Estimates for ideal, clean interfaces

{"formula": "I-42m Zr3GeO8(001) on I41/a CaZnF4(001)", "xc": "estimated r2SCAN+rVV10", "work of separation [J/m²]": 2.31}
{"formula": "film of Be(10-11) [P6_3/mmc] on BaPd(111) [Cmcm]", "xc": "estimated r2SCAN+rVV10", "work of separation [J/m²]": 2.07}
{"formula": "film of Nb3Ge(100) [Pm-3n] on In(001) [I4/mmm]", "xc": "estimated r2SCAN+rVV10", "work of separation [J/m²]": 2.63}
{"formula": "film of LiBr(100) [Fm-3m] on Sr2TiO4(110) [I4/mmm]", "xc": "estimated r2SCAN+rVV10", "work of separation [J/m²]": 0.53}
{"formula": "film of Ni3Si(100) [Pm-3m] on ZrRu(100) [Pm-3m]", "xc": "estimated r2SCAN+rVV10", "work of separation [J/m²]": 4.77}
{"formula": "film of Au(110) [Fm-3m] on Ni(110) [Fm-3m]", "xc": "estimated r2SCAN+rVV10", "work of separation [J/m²]": 3.05}
{"formula": "film of Rh(100) [Fm-3m] on Na2Te(111) [Fm-3m]", "xc": "estimated r2SCAN+rVV10", "remark": "this method failed a lab check: work of separation", "work of separation [J/m²]": 1.1}
{"formula": "film of Fe3Al(100) [Fm-3m] on NiAl(110) [Pm-3m]", "xc": "estimated r2SCAN+rVV10", "work of separation [J/m²]": 3.43}
{"formula": "film of Ni2In3(01-11) [P-3m1] on V3Si(100) [Pm-3n]", "xc": "estimated r2SCAN+rVV10", "work of separation [J/m²]": 2.95}
{"formula": "P-3m1 SrMg2As2(0001) on P63mc PbI2(0001) [4H polytype]", "xc": "estimated r2SCAN+rVV10", "work of separation [J/m²]": 0.28}
{"formula": "Os(0001) in contact with CuAl2-structured Ni2B(101)", "xc": "estimated r2SCAN+rVV10", "remark": "this method has passed no lab check, and failed one on pairs that react", "work of separation [J/m²]": 5.16}
{"formula": "film of Ti2Se(010) [Pnnm] on SrTl(110) [Pm-3m]", "xc": "estimated r2SCAN+rVV10", "work of separation [J/m²]": 1.7}
{"formula": "film of Mo5Ge3(100) [I4/mcm] on InI(010) [Cmcm]", "xc": "estimated r2SCAN+rVV10", "remark": "this method failed a lab check: work of separation", "work of separation [J/m²]": 1.07}
{"formula": "film of ZnAl2O4(110) [Fd-3m] on ScAuSn(110) [F-43m]", "xc": "estimated r2SCAN+rVV10", "work of separation [J/m²]": 1.54}
{"formula": "film of TiAl3(112) [I4/mmm] on NdAlO3(10-14) [R-3c]", "xc": "estimated r2SCAN+rVV10", "remark": "this method failed a lab check: work of separation", "work of separation [J/m²]": 1.49}
{"formula": "Fm-3m AgCl(100) on R-3 SbI3(0001)", "xc": "estimated r2SCAN+rVV10", "work of separation [J/m²]": 0.37}
{"formula": "film of IrO2(110) [P4_2/mnm] on Co(10-10) [P6_3/mmc]", "xc": "estimated r2SCAN+rVV10", "work of separation [J/m²]": 2.68}
{"formula": "Fd-3m LaPt2(100) on P63/mmc PtSb(10-10)", "xc": "estimated r2SCAN+rVV10", "work of separation [J/m²]": 2.48}
{"formula": "film of VTc(110) [Pm-3m] on LaAlO3(11-20) [R-3c]", "xc": "estimated r2SCAN+rVV10", "remark": "this method failed a lab check: work of separation", "work of separation [J/m²]": 2.02}
{"formula": "I4/mcm Mo5Ge3(110) on P4/mbm V3B2(201)", "xc": "estimated r2SCAN+rVV10", "work of separation [J/m²]": 4.61}
{"formula": "film of GaP(110) [F-43m] on K3Bi(0001) [P6_3/mmc]", "xc": "estimated r2SCAN+rVV10", "work of separation [J/m²]": 0.62}
{"formula": "film of Hf2S(10-12) [P6_3/mmc] on ZrRu(100) [Pm-3m]", "xc": "estimated r2SCAN+rVV10", "work of separation [J/m²]": 5.04}
{"formula": "film of MgO2H2(0001) [P-3m1] on Li3P(0001) [P6_3/mmc]", "xc": "estimated r2SCAN+rVV10", "work of separation [J/m²]": 0.59}
{"formula": "film of FePd(101) [P4/mmm] on KNdTe2(10-11) [R-3m]", "xc": "estimated r2SCAN+rVV10", "remark": "this method failed a lab check: work of separation", "work of separation [J/m²]": 0.94}
{"formula": "Pb(111) in contact with TiO2(101) (anatase type)", "xc": "estimated r2SCAN+rVV10", "remark": "this method failed a lab check: a work of adhesion's change between two substrates", "work of separation [J/m²]": 0.43}
{"formula": "film of TaGe2(10-10) [P6_222] on Cu2GeSe3(010) [Cc]", "xc": "estimated r2SCAN+rVV10", "remark": "this method failed a lab check: work of separation", "work of separation [J/m²]": 1.65}
{"formula": "film of BaZnO2(01-12) [P3_121] on InGaAs2(100) [P-4m2] [zincblende (110)]", "xc": "estimated r2SCAN+rVV10", "work of separation [J/m²]": 1.18}
{"formula": "film of Ti3AlN(100) [Pm-3m] on CuAl(10-1) [C2/m]", "xc": "estimated r2SCAN+rVV10", "work of separation [J/m²]": 2.77}
{"formula": "P213 RhSi(110) on Fm-3m K2PtCl6(110)", "xc": "estimated r2SCAN+rVV10", "remark": "this method failed a lab check: work of separation", "work of separation [J/m²]": 0.55}
{"formula": "P-3m1 Ti2O(10-10) on P63/mmc Tm(0001)", "xc": "estimated r2SCAN+rVV10", "work of separation [J/m²]": 3.44}
{"formula": "P42/mnm ZnSb2O6(100) on F-43m CdTe(100)", "xc": "estimated r2SCAN+rVV10", "work of separation [J/m²]": 0.55}
{"formula": "Fm-3m HgF2(110) on Pnma LaGaO3(100)", "xc": "estimated r2SCAN+rVV10", "work of separation [J/m²]": 1.97}